Surrogate-model predictions

Calculations on Mg(0001)/MoSi₂(101) with estimated r²SCAN+rVV10 (remark: this method has passed no lab check, and failed one on pairs that react) yield a reversible work per unit area to separate the interface into two free surfaces of 2.08 J m-2.
With estimated r²SCAN+rVV10, we obtain for Cmcm Pd3S(111) on P63/mmc Ru(0001) a work per unit area to separate the interface into two free surfaces of 3.39 J m-2.
With estimated r²SCAN+rVV10, we obtain for Pm-3m SrHg(100) on P42/mnm GeO2(101) (remark: this method failed a lab check: work of separation) a work per unit area to separate the interface into two free surfaces of 3.32 J m-2.
Calculations on Pm-3m CoAl(110) on F-43m ZnS(110) with estimated r²SCAN+rVV10 (remark: this method failed a lab check: work of separation) yield a work per unit area to separate the interface into two free surfaces of 1.31 J m-2.
Calculations on La(001)/VB(101) with estimated r²SCAN+rVV10 (remark: this method has passed no lab check, and failed one on pairs that react) yield a reversible work per unit area to separate the interface into two free surfaces of 2.8 J m-2.
Calculations on orthorhombic ScGe(010)/tetragonal CoGa₃(100) with estimated r²SCAN+rVV10 yield a work per unit area to separate the interface into two free surfaces of 2 J m-2.
Calculations on P63/mmc V2AlC(0001) on Pm-3n Mo3Ge(110) with estimated r²SCAN+rVV10 yield a work per unit area to separate the interface into two free surfaces of 4.99 J m-2.
With estimated r²SCAN+rVV10, we obtain for α-Ti₂Se(100)/orthorhombic LiC(011) (remark: this method failed a lab check: work of separation) a work per unit area to separate the interface into two free surfaces of 1.4 J m-2.
With estimated r²SCAN+rVV10, we obtain for Pm-3m TiRu(100) on I4/mmm Sr2ZnN2(001) (remark: this method failed a lab check: work of separation) a work per unit area to separate the interface into two free surfaces of 2.02 J m-2.
Calculations on Cu(001) on BaWO4(101) (scheelite structure) with estimated r²SCAN+rVV10 (remark: this method failed a lab check: a work of adhesion's change between two substrates) yield a reversible work per unit area to separate the interface into two free surfaces of 0.57 J m-2.
With estimated r²SCAN+rVV10, we obtain for cubic Nb₃Sn(100)/hexagonal ZrNi₃(101̄0) a work per unit area to separate the interface into two free surfaces of 4.15 J m-2.
With estimated r²SCAN+rVV10, we obtain for C2/m As2Te3(001) on P21/m HfSe3(101) a work per unit area to separate the interface into two free surfaces of 0.33 J m-2.
With estimated r²SCAN+rVV10, we obtain for cubic ScSe(100)/hexagonal Co(101̄0) a work per unit area to separate the interface into two free surfaces of 2.64 J m-2.
With estimated r²SCAN+rVV10, we obtain for orthorhombic ZrPtGe(100)/hexagonal TiB₂(101̄1) a work per unit area to separate the interface into two free surfaces of 3.19 J m-2.
Calculations on tetragonal SnF₄(001)/orthorhombic PdSe₂(001) with estimated r²SCAN+rVV10 yield a work per unit area to separate the interface into two free surfaces of 0.26 J m-2.
With estimated r²SCAN+rVV10, we obtain for tetragonal Ta₃B₂(110)/orthorhombic In₄Te₃(010) (remark: this method failed a lab check: work of separation) a work per unit area to separate the interface into two free surfaces of 1.43 J m-2.
Calculations on hexagonal Ru(101̄1)/CsCl-type YbPd(111) with estimated r²SCAN+rVV10 yield a work per unit area to separate the interface into two free surfaces of 3.38 J m-2.
With estimated r²SCAN+rVV10, we obtain for Co(0001)/B-terminated ScB₂(112̄1) (remark: this method has passed no lab check, and failed one on pairs that react) a reversible work per unit area to separate the interface into two free surfaces of 4.62 J m-2.
With estimated r²SCAN+rVV10, we obtain for Nb(110) on B-ended YB2(0001) (aluminium diboride structure) (remark: this method has passed no lab check, and failed one on pairs that react) a reversible work per unit area to separate the interface into two free surfaces of 6.44 J m-2.
Calculations on K(110)/Sr-terminated SrVO₃(001) with estimated r²SCAN+rVV10 (remark: this method has passed no lab check, and failed one on pairs that react) yield a reversible work per unit area to separate the interface into two free surfaces of 0.28 J m-2.
With estimated r²SCAN+rVV10, we obtain for rhombohedral BaNiF₆(101̄0)/tetragonal HfO₂(001) a work per unit area to separate the interface into two free surfaces of 0.52 J m-2.
With estimated r²SCAN+rVV10, we obtain for Pmmn RuB2(001) on P41212 Ti5Si4(001) a work per unit area to separate the interface into two free surfaces of 4.62 J m-2.
With estimated r²SCAN+rVV10, we obtain for cubic Ir(100)/B2 YAg(100) a work per unit area to separate the interface into two free surfaces of 5.11 J m-2.
Calculations on Fe(110)/NiGe(111) with estimated r²SCAN+rVV10 (remark: this method has passed no lab check, and failed one on pairs that react) yield a reversible work per unit area to separate the interface into two free surfaces of 3.42 J m-2.
Calculations on orthorhombic BaAg₂(011)/tetragonal Pd₄Se(110) with estimated r²SCAN+rVV10 yield a work per unit area to separate the interface into two free surfaces of 2.41 J m-2.
With estimated r²SCAN+rVV10, we obtain for orthorhombic IrSi(011)/monoclinic HfSe₃(001) (remark: this method failed a lab check: work of separation) a work per unit area to separate the interface into two free surfaces of 0.77 J m-2.
With estimated r²SCAN+rVV10, we obtain for R-3m RbLuO2(0001) on P63mc CdSe(10-10) a work per unit area to separate the interface into two free surfaces of 0.28 J m-2.
With estimated r²SCAN+rVV10, we obtain for hexagonal ScB₂(0001)/trigonal SrSb₂O₆(112̄0) (remark: this method failed a lab check: work of separation) a work per unit area to separate the interface into two free surfaces of 4.98 J m-2.
Calculations on F-43m LuNiSb(110) on Fd-3m Lu2Sn2O7(110) with estimated r²SCAN+rVV10 yield a work per unit area to separate the interface into two free surfaces of 1.92 J m-2.
With estimated r²SCAN+rVV10, we obtain for Pm-3m YbHg(100) on C2/c SrSiO3(11-1) (remark: this method failed a lab check: work of separation) a work per unit area to separate the interface into two free surfaces of 1.03 J m-2.
With estimated r²SCAN+rVV10, we obtain for B2 VTc(110)/trigonal SrZn₂P₂(0001) (remark: this method failed a lab check: work of separation) a work per unit area to separate the interface into two free surfaces of 2.33 J m-2.
With estimated r²SCAN+rVV10, we obtain for cubic Rb₂Te(110)/cubic CdSe(110) a work per unit area to separate the interface into two free surfaces of 0.52 J m-2.